Machine-learning estimates (not simulated directly).

Q: What does ML-r²SCAN+rVV10 with HSE06 band edges give for R3m MoS2(0001) on P-43m Cu3TaTe4(100)?
A: The VBO (MoS2 − Cu3TaTe4) is -0.66 eV.

Task: estimate the ML-r²SCAN+rVV10 with HSE06 band edges result for Fe (110) in contact with Y2Si2O7 (110).
Answer: n-type barrier height 2.20 eV

Task: estimate the ML-PBEsol result for Lu2Ga2Si2Pd8Pt [Fmm2].
Answer: room-temperature resistivity 35.0 uOhm cm

Q: What does ML-r2SCAN give for a neutral Te monovacancy in Ba2AgInTe6 [Fm-3m] (tellurium-rich environment)?
A: The formation enthalpy is 0.25 eV.

Q: What does ML-r2SCAN give for Mn2Bi [Cmcm]?
A: The bulk modulus B is 39.4 GPa.

Task: estimate the ML-r²SCAN+rVV10 with HSE06 band edges result for Ga on the Sc site in ScGaS3 [Cmc2_1] (under the most favorable growth conditions for the defect) (remark: further charges may be stable).
Answer: defect formation energy at mid-gap 0.47 eV

Q: What does ML-r²SCAN+rVV10 give for a-(SiO2)0.79(HfO2)0.14(CaO)0.07 (remark: a learned potential made the glass)?
A: The gravimetric density is 3.12 g/cm^3.

Q: What does ML-r²SCAN+rVV10 with HSE06 band edges give for Pbam Ti9Se2(010) on Aea2 Si2CN4(100) (remark: this method failed a lab check)?
A: The n-type barrier height is 2.73 eV.

Q: What does ML-HSE06 + spin-orbit coupling give for the interface of InAs0.5P0.5 with In0.6875Ga0.3125As, strained to AlAs0.125P0.875 (110) (remark: this method failed a lab check)?
A: The CBO (In0.6875Ga0.3125As − InAs0.5P0.5) is -0.01 eV.

Q: What does ML-r²SCAN+rVV10 with HSE06 band edges give for a Sm substitutional on Al in aluminium antimonide [P6_3mc] (under the most favorable growth conditions for the defect) (remark: further charges may be stable)?
A: The defect formation energy at mid-gap is 2.20 eV.

Q: What does an ML model of a learned potential give for a-Al0.73Sc0.27O1.5?
A: The specific mass is 3.20 g/cm^3.

Q: What does ML-r²SCAN+U give for Hf and Co on each other's sites in BaCo2(HfO4)2 [R-3] (charge: 0)?
A: The swap energy ΔE_swap for two nearby atoms is 1.40 eV.

Task: estimate the ML-HSE06 + spin-orbit coupling result for the interface of In0.5Ga0.5P with Al0.3125Ga0.6875As, strained to GaAs (110) (remark: this method failed a lab check).
Answer: VBO (In0.5Ga0.5P − Al0.3125Ga0.6875As) -0.30 eV

Q: What does an ML model of a dielectric-dependent hybrid + spin-orbit coupling give for the interface of PbZr0.5Hf0.5O3 with Ba0.5Pb0.5TiO3, strained to Ba0.5Sr0.5ZrO3 (001) (remark: this method failed a lab check)?
A: The CBO (Ba0.5Pb0.5TiO3 − PbZr0.5Hf0.5O3) is -0.90 eV.

Q: What does an ML model of the study of adsorption in HSE06+D4 (starting from r²SCAN+rVV10's structures) give for the (101) surface of Sc7WSi16 [P222]?
A: The HSE06-D4 adsorption energy of CO is -1.74 eV.

Q: What does ML-r2SCAN give for ordered AlTe0.5Se0.5 [P-6m2]?
A: The electronic contribution to the dielectric constant from r2SCAN is 6.44.